Learned estimates of DFT results for real and hypothetical materials (not calculations)

Ba2UIn2I2Br8 in Pnma | ML-r2SCAN+rVV10 | electron band mass: 17 m0
Sr2GeAs2O9 in Amm2 | ML-r2SCAN | electron band mass: 0.5 m0
NaZn3(HVO4)2(VO4) in P1 | ML-r2SCAN+U | electron band mass: 8 m0
IrSiAsP in P2_1/c | ML-r2SCAN | electron band mass: 0.6 m0
PtSi2As4 in P-3 | ML-r2SCAN+rVV10 | electron band mass: 0.3 m0
TlBiP2Se6 in P2_1/c | ML-r2SCAN+rVV10 | electron band mass: 0.7 m0
SGa2Se4 in P4/nnc | ML-r2SCAN+rVV10 | electron band mass: 0.4 m0
H7C22N4O4F7 in Imm2 | ML-r2SCAN+rVV10 | electron band mass: 5 m0
KNa3Pu2I4Cl8 in C2/m | ML-r2SCAN+rVV10 | electron band mass: 23 m0
C13H10N4O in P-1 | ML-r2SCAN+rVV10 | electron band mass: 6 m0
Si2OsW2S7 in C2 | ML-r2SCAN+rVV10 | electron band mass: 0.7 m0
Cs2Rb3NpO6 in C2/m | ML-r2SCAN | electron band mass: 36 m0
Ba2ScSbO6 in Fm-3m | ML-r2SCAN, without spin-orbit coupling, over all directions | electron band mass: 0.6 m0
Sn3Ca2O8 in R-3m | ML-r2SCAN | electron band mass: 0.4 m0
BaRaZrTiBr12 in P-4m2 | ML-r2SCAN+U+rVV10 | electron band mass: 6 m0
In2Tc2O7 in Fd-3m | ML-r2SCAN | electron band mass: 0.4 m0
Rb3Ce2USe6 in C2/m | ML-r2SCAN+rVV10 | electron band mass: 1.1 m0
Ga2GeTe in I-42d, carriers: electrons | ML-HSE06 with spin-orbit coupling where it matters, over all directions | electron band mass: 0.07 m0
SrScO(YO3) in Pnma | ML-r2SCAN | electron band mass: 1.0 m0
B3SbO6 in C2 | ML-r2SCAN | electron band mass: 1.0 m0
Li3Hg2Cl7 in I4/mmm | ML-r2SCAN+rVV10 | electron band mass: 0.4 m0
Mg4Sb2O9 in P-1 | ML-HSE06 with spin-orbit coupling where it matters, over all directions | electron band mass: 0.4 m0
Li6NCl3 in Fm-3m | ML-r2SCAN | electron band mass: 0.5 m0
C24H28B2N4Ni in P-1 | ML-r2SCAN+rVV10 | electron band mass: 9 m0
ZnOF in P2_1/c | ML-r2SCAN+U | electron band mass: 0.9 m0
C12H19NO2 in Cc | ML-r2SCAN+rVV10 | electron band mass: 7 m0
Na3Y3NpS8 in Cc | ML-r2SCAN+rVV10 | electron band mass: 9 m0
Ga2NiAlO6 in R3 | ML-r2SCAN+U | electron band mass: 4 m0
Rb4Hg15Te14S5 in P2_1 | ML-r2SCAN | electron band mass: 0.20 m0
C17H13BrF4Te2 in P-1 | ML-r2SCAN+rVV10 | electron band mass: 4 m0
Rb4Zr5O12 in P-3m1 | ML-r2SCAN | electron band mass: 1.2 m0
Ca2SiO4 in Fddd | ML-r2SCAN | electron band mass: 0.5 m0